Properties predicted by machine learning for real and hypothetical materials

Crystal & Space group & Method & Visible light transmittance of a 10 nm film [%] \\
\hline
Ag7In2Al2 & Imm2 & ML-DFT-r2SCAN & 21.6 \\
ScTi4Rh5 & P4/mmm & ML-DFT-r2SCAN & 31.0 \\
YRuRhSn & F-43m & ML-DFT-r2SCAN & 28.7 \\
Ba4Sr2In3Ge3 & P21/m & ML-DFT-r2SCAN & 29.3 \\